Machine-learning estimates, not calculations

At the ML-estimated HSE06 level, a pair made of magnesium at the hafnium position and tin at the hafnium position in polar orthorhombic hafnia (Pca21) shows an E_bind ((Mg_{Hf}–Sn_{Hf}) (q = -2) from Mg_{Hf} (q = -2) + Sn_{Hf} (q = 0), isolated defects minus complex) of 0.12 eV.
At the ML-estimated HSE06 level, As on Al's site next to interstitial Ni in α-Al2O3 (R-3c) shows an E_bind (neutral defects, isolated defects minus complex) of 1.14 eV.
According to ML-predicted HSE06, a pair made of magnesium at the carbon position and a silicon antisite on the carbon site in 3C-silicon carbide (F-43m) has an E_bind ((Mg_{C}–Si_{C}) (q = +3) from Mg_{C} (q = +2) + Si_{C} (q = +1), isolated defects minus complex) of 0.95 eV.